NaHoSe2 (space group R-3m) by ML-r²SCAN -> upper limit of the phonon spectrum 223 cm-1
La7Er2AlSn28 (space group Cmcm) by ML-r²SCAN -> optical dielectric constant (real part, 633 nm) -13